ML-r2SCAN+rVV10 gives CaAl2SiS6 (Cccm) a Debye temperature from the mean phonon frequency of 522 K.
ML-r2SCAN+rVV10 gives Cs$_{3}$OI (Pm-3m) a Debye temperature from the mean phonon frequency of 170 K.
ML-r2SCAN gives Ba2HoRuO6 (P21/c) a Debye temperature from the mean phonon frequency of 548 K.
ML-r2SCAN+U gives BaMoF$_{7}$ (P2$_{1}$) a Debye temperature from the mean phonon frequency of 523 K.
ML-r2SCAN gives Ca3Na2Fe2O5Se2 (I4/mmm) a Debye temperature from the mean phonon frequency of 493 K.
ML-r2SCAN gives BaSrAg2AsP (Ima2) a Debye temperature from the mean phonon frequency of 228 K.
ML-r2SCAN gives CdF$_{2}$ (P4$_{2}$/mnm) a Debye temperature from the mean phonon frequency of 411 K.
ML-r2SCAN+U gives Ge(SO$_{3}$)$_{2}$ (P2$_{1}$/c) a Debye temperature from the mean phonon frequency of 900 K.
ML-r2SCAN gives Cd$_{3}$Ag$_{6}$Ge$_{3}$Te$_{4}$Se$_{8}$ (Cm) a Debye temperature from the mean phonon frequency of 225 K.
ML-r2SCAN predicts that LiBeTiF$_{7}$ (R3) has a Debye temperature from the mean phonon frequency of 690 K.
ML-r2SCAN+rVV10 predicts that Cu$_{9}$Sn$_{3}$BP$_{22}$ (P2$_{1}$/m) has a Debye temperature from the mean phonon frequency of 510 K.
ML-r2SCAN gives Na$_{3}$AlP$_{2}$ (Ibam) a Debye temperature from the mean phonon frequency of 384 K.
ML-r2SCAN gives Mn$_{3}$VSe$_{4}$ (P-43m) a Debye temperature from the mean phonon frequency of 300 K.
ML-r2SCAN predicts that Ac$_{6}$MgGe$_{2}$S$_{14}$ (P3) has a Debye temperature from the mean phonon frequency of 357 K.
ML-r2SCAN predicts that Ti3NbN4 (Cmmm) has a Debye temperature from the mean phonon frequency of 709 K.
ML-r2SCAN+U gives CaDy$_{4}$Zn$_{3}$O$_{12}$ (Pnma) a Debye temperature from the mean phonon frequency of 580 K.
ML-r2SCAN+rVV10 gives RbSr$_{4}$Sb$_{3}$O (I4/mcm) a Debye temperature from the mean phonon frequency of 240 K.
ML-r2SCAN+rVV10 gives C$_{10}$H$_{16}$O$_{4}$S$_{2}$ (P-1) a Debye temperature from the mean phonon frequency of 2153 K.
ML-r2SCAN gives PbAlF$_{5}$ (I4/m) a Debye temperature from the mean phonon frequency of 572 K.
ML-r2SCAN gives Sr$_{3}$Zr$_{2}$TiO$_{9}$ (P-3m1) a Debye temperature from the mean phonon frequency of 578 K.
ML-r2SCAN+rVV10 gives Ca$_{2}$Se$_{3}$ (C2/m) a Debye temperature from the mean phonon frequency of 279 K.
ML-r2SCAN gives NaAg(CAl)$_{2}$ (C2/c) a Debye temperature from the mean phonon frequency of 692 K.
ML-r2SCAN gives Zr$_{5}$GaBi$_{3}$ (P6$_{3}$/mcm) a Debye temperature from the mean phonon frequency of 263 K.
ML-r2SCAN+rVV10 gives AlPS$_{3}$ (C2/m) a Debye temperature from the mean phonon frequency of 527 K.
ML-r2SCAN predicts that Pb$_{3}$HfTi$_{2}$O$_{9}$ (Pmm2) has a Debye temperature from the mean phonon frequency of 566 K.
ML-r2SCAN+rVV10 predicts that ordered Ba$_{0.25}$Ca$_{0.75}$In$_{2}$Te$_{4}$ (R-3m) has a Debye temperature from the mean phonon frequency of 195 K.
ML-r2SCAN predicts that wolframite-type GaNbO$_{4}$ has a Debye temperature from the mean phonon frequency of 748 K.
ML-r2SCAN gives GaSnGe$_{3}$As (P-1) a Debye temperature from the mean phonon frequency of 312 K.
ML-r2SCAN gives PbFCl-type NdSF a Debye temperature from the mean phonon frequency of 405 K.
ML-r2SCAN+rVV10 predicts that AgMn$_{2}$InSe$_{4}$ (I-42m) has a Debye temperature from the mean phonon frequency of 264 K.
ML-r2SCAN gives HgLa$_{2}$Se$_{4}$ (Fd-3m) a Debye temperature from the mean phonon frequency of 207 K.
ML-r2SCAN predicts that FeAu2 (Pnnm) has a Debye temperature from the mean phonon frequency of 221 K.